Q: What does ML-r2SCAN+SOC give for Na<sub>2</sub>AgTbCl<sub>6</sub> in R3?
A: The spin splitting Δ<sub>CB</sub> is 0 meV.

Task: estimate the ML-r2SCAN+rVV10 result for Ba<sub>4</sub>AuMg in P4/mmm.
Answer: hyperbolic window width 0.00 eV

Q: What does ML-r²SCAN give for MgGaSiN<sub>3</sub> in Pmc2<sub>1</sub>?
A: The E is 276 GPa.

Task: estimate the ML-r2SCAN+rVV10 result for orthorhombic LaAsTe(100) on orthorhombic LaOS(201).
Answer: interfacial dipole energy -0.6 eV